Au3Se8 in R-3, (10-11) surface by ML-RPBE => RPBE-calculated hydrogen adsorption energy ΔE_H* -0.01 eV
Ta2RuB2 in P4/mnc by ML-r2SCAN meta-GGA => bulk elastic modulus 304 GPa
Tl3BiCl6 in P4_2/m by ML-r²SCAN+rVV10 => average electron effective mass 0.67 m0
ML germanium monosulfide in contact with silver(111) by ML-r²SCAN+rVV10 with HSE06 band edges (remark: this method failed a lab check) => electron injection barrier 0.90 eV
ZrNb4C4 in Cm, (010) surface by ML-r2SCAN meta-GGA => r²SCAN ΔE_ads(O) -2.49 eV
CdGeP2 in Pna21 by ML-r2SCAN meta-GGA => ε_∞ (r2SCAN) 10.5
orthorhombic OsAs2(010) on a rhombohedral CaPdF6(01-12) substrate by ML-r²SCAN+rVV10 (remark: this method failed a lab check) => work per unit area to separate the interface into two free surfaces 1.18 J/m2
InGa2N3 in Pna2_1 by ML-r²SCAN+rVV10 => predicted band gap 1.40 eV
NbN (niobium(III) nitride) in P-6m2, (10-11) surface by ML-r²SCAN+rVV10 => surface formation energy 3.21 J/m2
MnInOF3 in Amm2 by ML-r²SCAN+rVV10 => bulk elastic modulus 115 GPa
non-crystalline (La2O3)0.46(HfO2)0.54 by ML-r²SCAN with HSE06's shift (remark: a learned potential made the glass; this method failed a lab check) => predicted Tauc band gap 5.29 eV
Ba3RaSr9Ca3Te16 in C2/c by ML-r²SCAN and r²SCAN+rVV10 => static dielectric constant 11.1
La3NiGaS7 in P6_3, (10-10) surface, from the bulk band edges by ML-r2SCAN meta-GGA => VBM depth below vacuum 5.60 eV
InAs/InSb on InP(110) by ML-HSE06+SOC (remark: this method failed a lab check) => conduction-band offset (second layer minus the first layer) 0.40 eV
Ti6C5 in P-3m1 by ML-r2SCAN meta-GGA => intraband plasma frequency 2.68 eV
SiAu2CrS4 in R-3m by ML-r²SCAN+U => bulk elastic modulus 81 GPa